- Li4MgZr3N6 (P3m1), (01-12) surface: ML-RPBE DFT-RPBE COOH adsorption energy -0.8 eV
- rhombohedral ordered Mg1.75Cd0.75Zn0.5As2 (R-3, No. 148): ML-DFT-r2SCAN low-frequency dielectric constant 26
- cubic ordered LaAl2.25Ga0.75Ni (Pm-3m, No. 221): ML-DFT-r2SCAN K0 90 GPa
- a-Hf0.9Sr0.1O1.9 in contact with MoS2 monolayer: ML-r2SCAN with hybrid band edges (remark: a learned potential made the glass; this method failed a lab check) conduction band offset (Hf0.9Sr0.1O1.9 relative to MoS2) 2.8 eV
- cubic Sn3Cu2Fe9Y10 (Pm-3m, No. 221): ML-DFT-r2SCAN estimated band gap 0.0 eV
- Ti3Y (P42/n), (100) surface: ML-RPBE RPBE adsorption energy of H -0.9 eV
- rhombohedral Al3Zr6SiC6 (R-3m, No. 166): ML-DFT-r2SCAN ωp 3.2 eV
- monoclinic C7H6PbSe5 (P21, No. 4): ML-r2SCAN+rVV10 CBM effective mass 1.1 m0
- Sr0.57Hf0.43O1.43 glass: ML-r2SCAN with HSE06's shift (remark: a learned potential made the glass; this method failed a lab check) estimated E_Tauc 5.1 eV
- orthorhombic ScAgSrSeS2 (Cmcm, No. 63): ML-DFT-r2SCAN CBM effective mass 1.1 m0
- monoclinic Au3IrBa7 (Cm, No. 8): ML-DFT-r2SCAN formation enthalpy -0.5 eV per atom
- orthorhombic PdNi2ZnAl2Tb2 (Cmce, No. 64): ML-DFT-r2SCAN formation enthalpy -0.7 eV per atom
- trigonal Zr2Al4In3Ta4 (P-3m1, No. 164): ML-r2SCAN, quasi-harmonic to first order average linear CTE at room temperature (r2SCAN) 9 ppm/°C
- CoAl(110)/CrB-type VB(111) stack: ML-r2SCAN+rVV10 (remark: this method failed a lab check) work of interfacial separation per unit area 4.4 J/m²
- Ca3Ta electrode on a-Al2O3: ML-DFT-r2SCAN (remark: a learned potential made the glass; this method failed a lab check) EWF 3.3 eV
- orthorhombic Pd5Li2Si (Cmcm, No. 63): ML-DFT-r2SCAN room-temperature resistivity 11 uOhm cm
- Hf3Au electrode on a-HfSiO4: ML-DFT-r2SCAN (remark: a learned potential made the glass; this method failed a lab check) EWF 3.9 eV
- amorphous Si59Al41 oxynitride with 50% N: ML-r2SCAN+rVV10 (remark: a learned potential made the glass) density 2.9 g/cc
- rhombohedral CaAl2O7B2 (R-3c, No. 167), C-for-B substitution: ML-r2SCAN with HSE06 band edges (remark: further charges may be stable) (+1/0) thermodynamic transition level above the valence band edge 3.5 eV
- W(110)/rock salt-type LiF(110) stack: ML-r2SCAN+rVV10 with HSE06 band edges n-type Schottky barrier height 5.5 eV
- non-crystalline Co0.5Al0.37Zr0.13: ML-DFT-r2SCAN (remark: a learned potential made the glass) formation energy per atom (E_form) -0.2 eV per atom
- Pt3Sn(111)/V-terminated aluminium diboride-type VB2(0001) stack: ML-r2SCAN+rVV10 (remark: this method failed a lab check) work of interfacial separation per unit area 4.9 J/m²
- triclinic GaSi2AsSe2 (P-1, No. 2): ML-GW (G0W0@r2SCAN) estimated band gap 2.1 eV
- F-43m TiNiSn(110) on Fm-3m GeTe(110): ML-r2SCAN+rVV10 (remark: this method failed a lab check) interface separation energy 2.2 J/m²